Estimates, from a fitted model

In RhTa₃S₆ the ML-estimated enthalpy of formation is -1.07 eV per atom at room temperature.
In BaGe₃NaO₉Y the ML-estimated volume per atom is 15.4 Å³ per atom at room temperature.
In YZrAgS4 the ML-estimated band gap is 2.20 eV at room temperature.
In NaGeAs₀.₉₅Sn₀.₀₅S₄ [Pnnm, orthorhombic] the ML-estimated band gap is 2.37 eV at room temperature.
In RuLaFe₂S₆ the ML-estimated band gap is 0.24 eV at room temperature.
In Co₂Cl₆ the ML-estimated enthalpy of formation is -0.95 eV per atom at room temperature.
In Y₃Cr₀.₁Ga₄.₉O₁₂ the ML-estimated band gap is 3.82 eV at room temperature.
In Bi₃Ga₅O₁₂ the ML-estimated refractive index is 2.14 at room temperature.
In MoNiS₄ the ML-estimated highest phonon frequency is 398 cm⁻¹ at room temperature.
In LuGa₃S₆ the ML-estimated band gap is 3.98 eV at room temperature.
In Ag2HgSnS4 the ML-estimated band gap is 0.85 eV at room temperature.
In PdZn₁₁V₃Ce the ML-estimated enthalpy of formation is -0.25 eV per atom at room temperature.